Estimated by a model fitted to DFT

ML-r2SCAN+rVV10 gives Fd-3m Ge(110) deposited on Cc Cu2SnS3(010) a work of separation of 1.9 J/m².
ML-r2SCAN+rVV10 gives Fd-3m ScNi2(100) deposited on Pm-3n Mo3Si(100) a work of separation of 5.1 J/m².
ML-r2SCAN+rVV10 predicts that P6_3/mmc Mg(0001) deposited on I4/mcm Hf2Si(101) has a work of separation of 2 J/m².
ML-r2SCAN+rVV10 predicts that the interface between Y(0001) and VC(110) (remark: this method has passed no lab check, and failed one on pairs that react) has a work of separation of 4.4 J/m².